Rh5Ge3 in Pbam | ML-r2SCAN meta-GGA | reflectance (650 nm) 57.6 %
Ga$_3$SrBa$_4$O$_{12}$ in Im$\bar{3}$m | ML-r2SCAN meta-GGA | reflectance (650 nm) 5.2 %
ZnSrO$_3$ in Pm$\bar{3}$m | ML-r2SCAN+U | reflectance (650 nm) 53.2 %
V2IrPd in P4/mmm | ML-r2SCAN meta-GGA | reflectance (650 nm) 62.5 %
NiPt$_{12}$Ca$_3$ in C2/m | ML-r2SCAN meta-GGA | reflectance (650 nm) 66.4 %
Rh$_6$Co$_4$In$_5$Ca$_8$ in P$\bar{3}$m1 | ML-r2SCAN meta-GGA | reflectance (650 nm) 56.5 %
Ga$_4$AgIr in Cmmm | ML-r2SCAN meta-GGA | reflectance (650 nm) 52.9 %
In$_7$Al$_2$Sc$_2$Mg$_2$Th$_3$ in I$\bar{4}$m2 | ML-r2SCAN meta-GGA | reflectance (650 nm) 59.1 %